Values estimated by a neural network for known or invented materials

Task: estimate the ML-HSE06 result for ZrTl3Ag2I9Cl6 (space group C2/m).
Answer: predicted VBM–CBM gap 1.23 eV

Q: What does ML-r²SCAN give for monoclinic O5Rb2Ti2 (space group C2/m, No. 12)?
A: The valence-band hole effective mass is 5.1 m0.